# A fitted model's guesses (not simulated directly)

When monoclinic YScS<sub>2</sub>Se (P2<sub>1</sub>/m, monoclinic) is calculated with ML-DFT-r2SCAN, the electron-polaron binding energy E<sub>b</sub> is 56 meV.
When NbErBa2O6 (C2/m, No. 12) is calculated with ML-DFT-r2SCAN, the electron-polaron binding energy E<sub>b</sub> is 191 meV.
When cubic gallium fluoride GaF<sub>3</sub> (Pm-3m, cubic) is calculated with ML-DFT-r2SCAN, the electron-polaron binding energy E<sub>b</sub> is 205 meV.
We ran ML-r2SCAN+rVV10 and r2SCAN on orthorhombic Ba<sub>5</sub>As<sub>2</sub>O<sub>2</sub> (Ima2, orthorhombic) and found that its electron-polaron binding energy E<sub>b</sub> is 36 meV.
When orthorhombic Ba<sub>2</sub>Y<sub>6</sub>Te<sub>8</sub>Se<sub>2</sub>S (Cmcm, orthorhombic) is calculated with ML-r2SCAN+rVV10 and r2SCAN, the electron-polaron binding energy E<sub>b</sub> is 31 meV.
We ran ML-DFT-r2SCAN on monoclinic ordered AgScSe<sub>1.5</sub>S<sub>0.5</sub> (C2, monoclinic) and found that its electron-polaron binding energy E<sub>b</sub> is 42 meV.
We ran ML-r2SCAN+rVV10 and r2SCAN on orthorhombic ordered Cd<sub>0.5</sub>Zn<sub>0.5</sub>Cl<sub>2</sub> (Pbcn, orthorhombic) and found that its electron-polaron binding energy E<sub>b</sub> is 65 meV.
When tetragonal GdBi<sub>2</sub>O<sub>4</sub>Cl (P4/mmm, tetragonal) is calculated with ML-DFT-r2SCAN, the electron-polaron binding energy E<sub>b</sub> is 70 meV.
When tetragonal mercury gold fluoride HgAu<sub>2</sub>F<sub>8</sub> (P4/mcc, tetragonal) is calculated with ML-DFT-r2SCAN, the electron-polaron binding energy E<sub>b</sub> is 115 meV.
When orthorhombic zinc scandium indium oxide ZnScInO<sub>4</sub> (Pmmm, orthorhombic) is calculated with ML-DFT-r2SCAN, the electron-polaron binding energy E<sub>b</sub> is 98 meV.
We ran ML-DFT-r2SCAN on monoclinic Y<sub>4</sub>N<sub>2</sub>O<sub>3</sub> (C2/m, monoclinic) and found that its electron-polaron binding energy E<sub>b</sub> is 137 meV.
We ran ML-DFT-r2SCAN on Er2Ca2ZrO7 (P-421m) and found that its electron-polaron binding energy E<sub>b</sub> is 199 meV.